Values estimated by a neural network for materials that may not exist:

ML-r2SCAN+U shifted to the HSE06 gap gives BeMnO<sub>2</sub> (P3<sub>1</sub>21, no. 152) a limiting efficiency of a 0.5-micrometre-thick solar cell based on the direct absorption spectrum of 0.1 %. ML-r2SCAN+rVV10 shifted to the HSE06 gap predicts that Na<sub>3</sub>Zr<sub>3</sub>InSe<sub>6</sub>S<sub>3</sub> (P2<sub>1</sub>/c, no. 14) has a limiting efficiency of a 0.5-micrometre-thick solar cell based on the direct absorption spectrum of 22.0 %. ML-r2SCAN+rVV10 shifted to the HSE06 gap gives Cs<sub>2</sub>PuMg<sub>3</sub>Sn<sub>3</sub>I<sub>18</sub> (C2/m, no. 12) a limiting efficiency of a 0.5-micrometre-thick solar cell based on the direct absorption spectrum of 22.6 %. ML-r2SCAN shifted to the HSE06 gap gives KPaTiO<sub>5</sub> (C2/c, no. 15) a limiting efficiency of a 0.5-micrometre-thick solar cell based on the direct absorption spectrum of 0.0 %. ML-r2SCAN shifted to the HSE06 gap+SOC gives Ga3O3(AsO4) (R3m) a limiting efficiency of a 0.5-micrometre-thick solar cell based on the direct absorption spectrum of 0.1 %. ML-r2SCAN+rVV10 shifted to the HSE06 gap predicts that AsO2F (Pbcm) has a limiting efficiency of a 0.5-micrometre-thick solar cell based on the direct absorption spectrum of 0.0 %. ML-r2SCAN shifted to the HSE06 gap gives Cs<sub>3</sub>Lu(PO<sub>4</sub>)<sub>2</sub> (P-3, no. 147) a limiting efficiency of a 0.5-micrometre-thick solar cell based on the direct absorption spectrum of 0.0 %. ML-r2SCAN+rVV10 shifted to the HSE06 gap gives C8H24Br4N2Cu (P42/mnm) a limiting efficiency of a 0.5-micrometre-thick solar cell based on the direct absorption spectrum of 4.3 %. ML-r2SCAN+rVV10 shifted to the HSE06 gap gives Fr<sub>2</sub>PdS<sub>2</sub> (Immm, no. 71) a limiting efficiency of a 0.5-micrometre-thick solar cell based on the direct absorption spectrum of 5.6 %. ML-r2SCAN shifted to the HSE06 gap predicts that NiMoON<sub>2</sub> (Pmc2<sub>1</sub>, no. 26) has a limiting efficiency of a 0.5-micrometre-thick solar cell based on the direct absorption spectrum of 15.7 %. ML-r2SCAN+rVV10 shifted to the HSE06 gap predicts that C<sub>20</sub>H<sub>20</sub>CoN<sub>6</sub>O<sub>10</sub> (P-1, no. 2) has a limiting efficiency of a 0.5-micrometre-thick solar cell based on the direct absorption spectrum of 0.5 %. ML-r2SCAN shifted to the HSE06 gap predicts that HTlO2 (R-3m) has a limiting efficiency of a 0.5-micrometre-thick solar cell based on the direct absorption spectrum of 14.9 %.